| compound | functional | remark | conduction band step from the first layer to the second layer [eV] |
|---|---|---|---|
| β-Al0.25In0.25Ga1.5O3/β-Al1.25In0.5Ga0.25O3 heterojunction on β-Al1.25In0.5Ga0.25O3(−201) | an ML model of a dielectric-dependent hybrid+SOC | this method failed a lab check | 0.54 |
| β-Al1.25Ga0.75O3/β-Al1.5In0.5O3 heterojunction on β-Al0.75Ga1.25O3(001) | an ML model of a dielectric-dependent hybrid+SOC | this method failed a lab check | -0.40 |
| BiYO3/PbHfO3 heterojunction on K0.5Na0.5TaO3(001) | an ML model of a dielectric-dependent hybrid+SOC | this method failed a lab check | -0.96 |
| β-AlIn0.5Ga0.5O3/β-In0.25Ga1.75O3 heterojunction on β-AlGaO3(010) | an ML model of a dielectric-dependent hybrid+SOC | this method failed a lab check | -0.23 |
| NaSbO3/BiGaO3 heterojunction on GdScO3(001) | an ML model of a dielectric-dependent hybrid+SOC | this method failed a lab check | 1.75 |
| β-Al0.25Ga1.75O3/β-Al0.75In0.5Ga0.75O3 on β-Al0.75Ga1.25O3(010) | an ML model of a dielectric-dependent hybrid+SOC | this method failed a lab check | -0.38 |
| PbHfO3/BaSnO3 on SrZr0.5Hf0.5O3(001) | an ML model of a dielectric-dependent hybrid+SOC | this method failed a lab check | -1.57 |
| β-Ga2O3/β-Al1.25In0.5Ga0.25O3 heterojunction on β-AlGaO3(010) | an ML model of a dielectric-dependent hybrid+SOC | this method failed a lab check | 0.33 |
| NaSbO3/Sr0.5Pb0.5Hf0.25Ti0.75O3 heterojunction on LSAT(001) | an ML model of a dielectric-dependent hybrid+SOC | this method failed a lab check | 1.01 |
| β-Al0.5In0.25Ga1.25O3/β-Al1.25In0.5Ga0.25O3 heterojunction on β-Al1.25In0.25Ga0.5O3(001) | an ML model of a dielectric-dependent hybrid+SOC | this method failed a lab check | 0.23 |
| β-Al0.5In0.5GaO3/β-Ga2O3 heterojunction on β-Al0.5Ga1.5O3(010) | an ML model of a dielectric-dependent hybrid+SOC | this method failed a lab check | 0.16 |
| β-Al0.75Ga1.25O3/β-AlIn0.5Ga0.5O3 heterojunction on β-Ga2O3(−201) | an ML model of a dielectric-dependent hybrid+SOC | this method failed a lab check | -0.28 |
| LaYO3/SrSnO3 heterojunction on Ba0.5Pb0.5SnO3(001) | an ML model of a dielectric-dependent hybrid+SOC | this method failed a lab check | -3.39 |
| β-AlGaO3/β-Al0.25In0.25Ga1.5O3 heterojunction on β-Al2O3(001) | an ML model of a dielectric-dependent hybrid+SOC | this method failed a lab check | -1.08 |
| NaNbO3/PbZrO3 heterojunction on SrTiO3(001) | an ML model of a dielectric-dependent hybrid+SOC | this method failed a lab check | 0.74 |
| BiSc0.5In0.5O3/LaAlO3 heterojunction on AgNbO3(001) | an ML model of a dielectric-dependent hybrid+SOC | this method failed a lab check | 0.87 |